A fitted model's guesses for known or invented materials (not calculations)

TiIrAl6 (space group P4/mmm) was studied in ML-DFT (r2SCAN), where its figure of merit ρλ along the optimal transport axis equals 17 ×10⁻¹⁶ Ω m². Within ML-DFT (r2SCAN), ScIrB2 (space group Pnma) is found to have a figure of merit ρλ along the optimal transport axis of 30 ×10⁻¹⁶ Ω m². GdScGe (space group I4/mmm) was studied in ML-DFT (r2SCAN), where its figure of merit ρλ along the optimal transport axis equals 28 ×10⁻¹⁶ Ω m². ScCoNi3As4 (space group P-3) was studied in ML-r2SCAN+rVV10, where its figure of merit ρλ along the optimal transport axis equals 15 ×10⁻¹⁶ Ω m².